This document contains no calculations or measurements, only machine-learned estimates of what each named method would give. Some random noise has been added.

For a system consisting of Cu(001) on rutile-type MgF2(110) with N impurities at 5.1e14 cm⁻² trapped beneath the film (remark: not checked against measurements), the ML-r2SCAN work of separation is about 0.15 J/m2.
Turning to one Mn atom in place of a host Ge atom in the first coordination shell of the Zn_i defect in SiGe, ordered as zinc blende (the real alloy is random), the ML-HSE06 binding energy (energy released when two neutral defects form a neutral pair) amounts to about 2.21 eV.
The short answer is that the ML-HSE06 binding energy (cost of moving the two defects far apart, all species neutral) for the Se-on-O substitution as a nearest neighbour of an interstitial Zr atom in rutile TiO2 is about -0.05 eV.
For the Rh(001)/AlF3(10-10) (rhombohedral trifluoride structure) junction incorporating F impurities at 1.1e15 cm⁻² (remark: not checked against measurements), the work of adhesion (energy per area to part the interface into relaxed surfaces, leaving the impurity where the energy is lower) at the ML-r2SCAN level of theory is 0.1 J/m2.
As for amorphous Ti0.6Zn0.4O1.6 on SiGe(001) with substitutional S at the interface (remark: an idealized interface; a learned potential made the glass), the best-site segregation energy (interface minus semiconductor interior) with ML-r2SCAN comes out at -1.6 eV.
The ML-HSE06 functional places the defect binding energy (pair and separate parts all uncharged, positive means bound) for the F_i defect paired with substitutional B on the In site at nearest-neighbour distance in crystalline InGaZnO4, with Ga and Zn ordered in rows at 1.4 eV.
Using ML-HSE06, we find that the interstitial trapping energy for the Ag interstitial attached to a monovacancy with one Te substituted in its first shell in Ge (remark: all defects neutral) is 3.25 eV.
According to ML-r2SCAN+rVV10, the relaxed separation energy per unit area for W(110) in contact with TiSi-ended Mn5Si3-type Ti5Si3(10-11) across an interface containing S at a coverage of 0.78 ML (remark: this method has passed no lab check, and failed one on pairs that react) equals about 2.3 J/m².
The predicted segregation energy for an interface between HfH2 and Si(001) containing one Ga atom in place of a host Si atom (remark: an idealized interface), using ML-r2SCAN, is -1.1 eV.
Our ML-HSE06 estimate of the binding energy for interstitial W and a substitutional Ta atom on neighbouring sites in Ge (remark: all defects neutral) is 1.90 eV.
The ML-r2SCAN+rVV10 prediction for the relaxed work of separation (impurity left on the energetically preferred surface) of WC-ended ζ-Fe2N-type W2C(110) coated with Ca(001), with P at 1.88 monolayer coverage at the boundary (remark: this method has passed no lab check, and failed one on pairs that react) is about 2.0 J/m2.
For the interface between Bi(0001) and W-ended WC(0001) (tungsten carbide structure) containing C at 5.1 atoms per nm² (remark: not checked against measurements), the relaxed adhesion energy (work per area to split the interface, minimized over which surface keeps the impurity) at the ML-r2SCAN level of theory is 0.94 J/m2.
With the ML-r2SCAN functional, the interface segregation energy for Zn at an interstitial site at an interface site in the NbRh3/Si(001) stack (remark: an idealized interface) works out to -2.0 eV.
This section concerns an interface holding 10.7 H atoms per square nanometre between Mo(110) and orthorhombic perovskite-type LaScO3(001) (remark: this method failed a lab check: a work of adhesion's change between two substrates), whose interfacial work of separation in ML-r2SCAN+rVV10 is 1.3 J/m².
